Surrogate-model predictions

Calculations on a film of Sr₄As₂O (001) (I4/mmm) on Pb₃O₄ (100) (Pbam) with ML-predicted r²SCAN+rVV10 yield a work of separation of 1.15 J/m².
With ML-predicted r²SCAN+rVV10, we obtain for a film of Bi (0001) (R3̄m) on La₂O₂Te (102) (I4/mmm) (remark: this method failed a lab check: work of separation) a work of separation of 0.35 J/m².
Calculations on a film of TmIn₃ (111) (Pm3̄m) on NiGe (011) (Pnma) with ML-predicted r²SCAN+rVV10 yield a work of separation of 2 J/m².
Calculations on the interface between Sr (001) and CaTiO₃ (001) (orthorhombic perovskite type) with ML-predicted r²SCAN+rVV10 (remark: this method failed a lab check: a work of adhesion's change between two substrates) yield a work of separation of 1.03 J/m².
With ML-predicted r²SCAN+rVV10, we obtain for Na(110) on NbC(110) (rock salt structure) (remark: this method has passed no lab check, and failed one on pairs that react) a work of separation of 1.66 J/m².
With ML-predicted r²SCAN+rVV10, we obtain for the interface between CuPd (110) and MgB₂ (101̄1) (aluminium diboride type) (remark: this method has passed no lab check, and failed one on pairs that react) a work of separation of 3.26 J/m².
Calculations on Fm-3m TiN(100) on I41md NbAs(101) with ML-predicted r²SCAN+rVV10 yield a work of separation of 1.59 J/m².
With ML-predicted r²SCAN+rVV10, we obtain for a film of Ti₃O (0001) (P3̄1c) on FeAs₂ (010) (Pnnm) (remark: this method failed a lab check: work of separation) a work of separation of 4.14 J/m².